Estimates, from a fitted model

Columns: ML-estimated temperature of fusion [K]; ML-estimated formation enthalpy [eV/atom]; ML-estimated θ_D [K]; ML-estimated atomic volume Ω [Å³/atom]; ML-estimated Hill shear modulus [GPa]
Rb₂SnAs₂O₆ (#147), 1060, -1.77, 283, 16.9, 23.3
Sr2Mg(AlO3)2, 1920, -3.35, 526, 12.4, 67
NaSmEuSe₃, 1544, -2.03, 213, 28, 23.3
Er26Sn9Ru8, 1538, -0.68, 210, 24, 38.0
NiRbI₃, 875, -0.86, 121, 35, 7.0
Ho₈S₃ (#12), 1874, -1.22, 232, 25, 35.2
Sc2Zn17, 1106, -0.25, 386, 15.4, 56
K₁.₀₁Tl₀.₉₉TeBr₆ (#225), 710, -0.88, 116, 35, 6.3
RbAs2, 939, -0.43, 159, 33, 8.2
F₄Ir, 594, -1.48, 212, 13.0, 16.1
iridium diboride (IrB₂), 1765, -0.17, 423, 9.1, 116
Ge₂Au, 756, 0.01, 238, 19.2, 33.9
MgNi₄Pd, 1525, -0.19, 388, 12.8, 64
CuDyO₃, 1734, -2.32, 425, 11.8, 67
ordered SrTe₀.₂S₀.₈ (#12), 2301, -2.36, 283, 29, 31.5
Nb₃Al₇CaO₁₉, 1897, -3.26, 694, 10.2, 97
MgSr, 922, -0.07, 230, 37, 11.7
Ta₆Zn₇Zr₂, 1699, -0.19, 331, 16.7, 81
InMn, 1173, -0.02, 278, 18.1, 38.9
CsH₃Se₂ (#61), 414, -0.49, 127, 24, 4.61
GdCeO₃, 2462, -3.81, 370, 15.2, 61
Ti₂Sb, 1961, -0.58, 265, 18.5, 41.9
C2/c SrSi2O5, 1572, -3.26, 574, 11.4, 65
OBr₂, 321, -0.01, 137, 25, 6.4
GaPI₃Br₃, 420, -0.52, 113, 38, 5.5
K3MnI5, 710, -1.38, 121, 42, 5.8
rhenium monoxide (ReO), 2088, -0.88, 400, 11.1, 117
Se0.85Te0.15OF2, 397, -1.47, 187, 15.7, 8.3
PtBe₂Cs₂Br₁₀, 653, -1.22, 118, 33, 5.9
Pd3Si2Ni2, 1367, -0.57, 351, 12.9, 65
Mn₂Rh₃Se₂, 1346, -0.51, 265, 16.2, 45.2
NbTbCs₃Cl₁₁, 856, -2.14, 151, 31, 7.3